{"formula": "amorphous Nd2O3 on 4H-SiC", "xc": "ML-r2SCAN with hybrid band edges", "remark": "a learned potential made the glass; this method failed a lab check; 4f levels left out", "electron barrier [eV]": -0.34}